According to ML-r²SCAN with HSE06 band edges, an As atom occupying a Si lattice site (As_Si) in B3Si (space group Imma, orthorhombic) (remark: further charges may be stable) has a charge-state transition level (+/0) referenced to the VBM of 1.87 eV.

According to ML-HSE06 hybrid DFT, a F atom occupying a Se lattice site (F_Se) in AlSe3Si (space group P-31m, trigonal) (remark: further charges may be stable) has a charge-state transition level (+/0) referenced to the VBM of 1.48 eV.

According to ML-r²SCAN with HSE06 band edges, a Ni atom occupying a Sc lattice site (Ni_Sc) in O6ScY3 (space group R-3, rhombohedral) (remark: further charges may be stable) has a charge-state transition level (+/0) referenced to the VBM of 1.63 eV.

At the ML-HSE06 hybrid DFT level, a Sm atom occupying a K lattice site (Sm_K) in F5K3OSn (space group P21, monoclinic) (remark: further charges may be stable; 4f levels left out) shows a charge-state transition level (+/0) referenced to the VBM of 3.96 eV.

At the ML-DD-RSH-CAM level, the O vacancy (V_O) in CdH4O4P2 (space group C2/c, monoclinic) (remark: further charges may be stable) shows a charge-state transition level (+/0) referenced to the VBM of 3.62 eV.

According to ML-DD-RSH-CAM, a Li atom occupying a Mg lattice site (Li_Mg) in MgS3Zn2 (space group Imm2, orthorhombic) (remark: further charges may be stable) has a charge-state transition level (+/0) referenced to the VBM of 0.54 eV.

At the ML-r²SCAN+rVV10 with HSE06 band edges level, a Hg-on-Ag antisite (Hg_Ag) in Ag2HgSe4Ti (space group Pmn21, orthorhombic) (remark: further charges may be stable) shows a charge-state transition level (+/0) referenced to the VBM of 1.22 eV.

According to ML-r²SCAN with HSE06 band edges, a F-on-S antisite (F_S) in BiFS (space group P4/nmm, tetragonal) (remark: further charges may be stable) has a charge-state transition level (+/0) referenced to the VBM of 1.98 eV.

According to ML-HSE06 hybrid DFT, the W self-interstitial (W_i) in O4SrW (space group I41/a, tetragonal) (remark: further charges may be stable) has a charge-state transition level (+/0) referenced to the VBM of 4.16 eV.

At the ML-HSE06 hybrid DFT level, a Si atom occupying an Al lattice site (Si_Al) in AlBiO3 (space group R3c, rhombohedral) (remark: further charges may be stable) shows a charge-state transition level (+/0) referenced to the VBM of 4.08 eV.

At the ML-HSE06 hybrid DFT level, interstitial Mg in MgS (space group F-43m) (remark: further charges may be stable) shows a charge-state transition level (+/0) referenced to the VBM of 4.10 eV.

According to ML-HSE06 hybrid DFT, a F atom occupying an O lattice site (F_O) in BeO (space group P63mc, hexagonal) (remark: further charges may be stable) has a charge-state transition level (+/0) referenced to the VBM of 7.74 eV.

At the ML-DD-RSH-CAM level, H in an interstitial position (H_i) in O4PbZn2 (space group Cmmm, orthorhombic) (remark: further charges may be stable) shows a charge-state transition level (+/0) referenced to the VBM of 2.47 eV.

At the ML-r²SCAN with HSE06 band edges level, a N-on-H antisite (N_H) in Ca2H5Mg2N (space group Immm, orthorhombic) (remark: further charges may be stable) shows a charge-state transition level (+/0) referenced to the VBM of 0.43 eV.

At the ML-HSE06 hybrid DFT level, a Te atom occupying a Sb lattice site (Te_Sb) in InSb (space group F-43m, cubic) (remark: further charges may be stable) shows a charge-state transition level (+/0) referenced to the VBM of 0.36 eV.

According to ML-r²SCAN with HSE06 band edges, a Zr atom occupying a Sc lattice site (Zr_Sc) in O3Sc2 (space group C2/m, monoclinic) (remark: further charges may be stable) has a charge-state transition level (+/0) referenced to the VBM of 4.73 eV.